Estimates, from a fitted model

# ML-estimated bulk modulus [GPa]; ML-estimated thermal conductivity λ [W/(cm K)]; ML-estimated atomic volume [Å³]
LaO$_3$, 111, 0.0249, 13.5
CdMoH6C3, 22.6, 0.0256, 10.4
Sm$_{0.8}$Eu$_{0.2}$H$_2$, 62, 0.143, 13.0
Cu$_{11}$Nb$_6$O$_{26}$, 83, 0.0288, 12.1
Ca$_{0.4}$Cd$_{0.6}$Te, 37.4, 0.0101, 31
CeP$_{12}$, 35.2, 0.0428, 20
O$_3$PbZn (R-3, #148), 152, 0.0383, 12.3
Ba$_3$Sb$_4$Ge$_3$Y$_2$O$_{22}$, 91, 0.0209, 14.5
ZrAg$_2$O$_3$, 114, 0.0154, 14.1
CrAs$_2$ (chromium diarsenide), 121, 0.064, 16.1
Nd$_2$Mg$_3$Ge$_4$, 68, 0.120, 21
Al$_{1.002}$Fe$_{0.003}$HO$_{1.84}$Se$_{0.16}$, 110, 0.0452, 8.9
Hf$_6$CoGa$_2$ (P-62m, #189), 120, 0.123, 19.4
ScAl8SiCu4, 111, 0.301, 15.0
In$_3$ISe$_3$, 26.1, 0.0051, 30
CuRh, 191, 0.59, 12.8
Er2MgZrGe3, 90, 0.112, 21
NbGaFe2, 200, 0.150, 13.0
Mo$_{0.9}$Nb$_{0.1}$Se$_2$, 46.9, 0.162, 20
Mn$_{0.52}$Zn$_{0.48}$Se, 56, 0.0383, 24
ZrTa$_2$, 143, 0.163, 20
Sn$_{1.9}$Ge$_{0.1}$Fe, 95, 0.099, 18.7
Fe$_{0.084}$Pr$_{0.336}$Ti$_2$S$_4$, 78, 0.0126, 18.9
Cu$_2$Re$_{0.92}$B$_{0.08}$, 215, 0.255, 12.6
Dy$_2$SrNd$_2$O$_7$ (I4/mmm, #139), 133, 0.0165, 15.1
In$_{0.95}$Sn$_{0.05}$, 41.2, 0.366, 26
LaNO$_3$ (Pnma, #62), 65, 0.0208, 13.7
Co$_{12}$P$_5$, 201, 0.0298, 11.0
RbFeBr$_4$ (Pnna, #52), 12.1, 0.0099, 34
RhCoNi, 212, 0.80, 12.0
CrSb0.8P0.2, 91, 0.0399, 18.2
Ba$_2$O, 15.9, 0.054, 41